# A fitted model's guesses for known or invented materials

ML-r2SCAN gives In5La4Y (P4/mmm) a 700–1350 nm absorption cross section per volume of a sphere in water in the small-particle limit of 4.0 μm²/μm³.

ML-r2SCAN gives BaPtSbO6 (P312) a ΔHf (incl. SOC) of -1.6 eV per atom.

ML-r2SCAN predicts that AlBa2Ga2 (C2/m) has a longitudinal acoustic velocity of 3.3 km/s.

ML-r2SCAN predicts that La4Zn5Al (I4mm) has a N(EF) of 0.7 per eV per atom.

ML-r2SCAN+U+rVV10 predicts that CuO5Ti2 (C2/m) has a max. atomic moment of 0.7 μ_B.

ML-r2SCAN gives NdAuSn (P63/mmc) an absorptive part of the interband relative permittivity at 1 eV of 36.

ML-r2SCAN+rVV10 predicts that a Ti2O (0001)/Cr (100) stack has a minimum distance across the interface d_min of 2.4 Å.

ML-r2SCAN shifted to the HSE06 gap gives As9Hg4Rb3Zn8 (R3c) a linear absorption coefficient (direct transitions, 589 nm) of 18 per μm.

ML-r2SCAN gives Al3CaLa2Pd4 (P-4m2) a R at λ = 633 nm of 59 %.

ML-r2SCAN+rVV10 predicts that C5H13N3O5 (P21) has a hole DOS mass mdh of 12 m₀.

ML-r2SCAN predicts that MgGa2ZrO6 (P-1) has a calculated density of 5.1 g/cc.

ML-r2SCAN predicts that a neutral missing Ag atom (VAg) in Ag2PdY (Cmcm) (in the silver-rich limit) has a change in net magnetic moment of 0.0 μ_B.